Estimated by a model fitted to DFT

Crystal, Functional, Remark, Work of separation [J/m²]
film of orthorhombic perovskite SrNbO3(010) on tetragonal TiGa3(001), surrogate r2SCAN+rVV10, -, 2.33
Au(001)/Ti-ended orthorhombic perovskite-structured CaTiO3(010), surrogate r2SCAN+rVV10, this method failed a lab check: a work of adhesion's change between two substrates, 0.86
film of cubic ScAl3(100) on cubic TmMg(100), surrogate r2SCAN+rVV10, -, 2.51
film of cubic Mo3Ge(110) on cubic Pd3Sn(111), surrogate r2SCAN+rVV10, -, 3.73
film of cubic Ir(100) on orthorhombic PdS2(001), surrogate r2SCAN+rVV10, this method failed a lab check: work of separation, 2.35
P41212 Ti5Si4(001) on P-421m BaS3(001), surrogate r2SCAN+rVV10, this method failed a lab check: work of separation, 3.48
film of monoclinic Ga4GeO8(20-1) on cubic CdTe(111)B, surrogate r2SCAN+rVV10, -, 0.43
P213 CoSi(100) on I-4m2 KGa3(112), surrogate r2SCAN+rVV10, this method failed a lab check: work of separation, 1.98
Fm-3m YB12(100) on Pnma Ba3GeO(010), surrogate r2SCAN+rVV10, this method failed a lab check: work of separation, 1.57
film of hexagonal CdS(10-10) on trigonal BiPO4(10-10), surrogate r2SCAN+rVV10, -, 0.38
film of chalcopyrite-type CuPN2(101) on stannite-type Cu2CdSnTe4(001), surrogate r2SCAN+rVV10, -, 1.47
film of cubic TaIr3(100) on orthorhombic PdSi(011), surrogate r2SCAN+rVV10, -, 4.14